Machine-learning estimates, not calculations

Formula	Functional	Remark	Separation work [J m-2]
Co<sub>2</sub>AlSi<sub>2</sub>(0001) [P-3m1]/Cd(0001) [P6<sub>3</sub>/mmc] interface	estimated r²SCAN+rVV10	-	1.34
R32 Ni3Se2(10-11) on Pnma SrZrO3(010)	estimated r²SCAN+rVV10	this method failed a lab check: work of separation	0.99